| Crystal | Space group | Theory | Remark | Predicted band gap [eV] |
|---|---|---|---|---|
| monoclinic CuNi2(PO4)2 | P2_1/c | ML-r²SCAN+U | - | 2.0 |
| AlRuIrO6 | P-31c | ML-r2SCAN | - | 0.0 |
| monoclinic Li24Nb7WO28 | C2/m | ML-r2SCAN | - | 0.1 |
| orthorhombic LiSc2O3 | Cmcm | ML-SCAN | - | 0.0 |
| rhombohedral Sc2CN | R-3m | ML-r2SCAN | - | 0.0 |
| Ba4CuZn3 | Pmm2 | ML-r2SCAN | - | 0.0 |
| tetragonal Cs5Ta2Al2 | P4/mmm | ML-r2SCAN | - | 0.0 |
| orthorhombic Ni3Ge3V2O12 | Cmc2_1 | ML-r²SCAN+U | - | 1.5 |
| monoclinic Li2PaNpN4 | P2/m | ML-r2SCAN | - | 0.7 |
| CaAlO3 | Pm-3m | ML-r²SCAN+U | - | 0.0 |
| K4FeCrO8 | Pmn21 | ML-r²SCAN+U | - | 2.2 |
| hexagonal Nb4InC2S | P-6m2 | ML-r2SCAN | - | 0.0 |
| LaFeAu4N6 | P-1 | ML-r2SCAN | - | 0.2 |
| monoclinic CoFe3Rh8O16 | Cm | ML-r²SCAN+U | - | 0.9 |
| trigonal K2BaCu | P-3m1 | ML-r2SCAN | - | 0.0 |
| V5Zn5Te4Ir | Amm2 | ML-r2SCAN | - | 0.0 |
| monoclinic Ir6PtS5 | C2/m | ML-vdW-DF-cx | - | 0.0 |
| monoclinic NbS | P2_1/c | ML-r2SCAN | - | 0.0 |
| cubic Cu3ReO4Te | P2_13 | ML-r2SCAN | - | 1.5 |
| trigonal CaLaPr2Y2F2 | P3m1 | ML-r²SCAN+rVV10 | 4f levels left out | 0.0 |
| cubic Ni5PdTe8 | F-43m | ML-r2SCAN | - | 0.0 |
| monoclinic Au8GaGe2 | P2/m | ML-r2SCAN | - | 0.0 |
| orthorhombic HfRe6Ir3Os2 | Pmm2 | ML-r2SCAN | - | 0.0 |
| rhombohedral CsRhGeSeS3 | R-3 | ML-r2SCAN | - | 1.6 |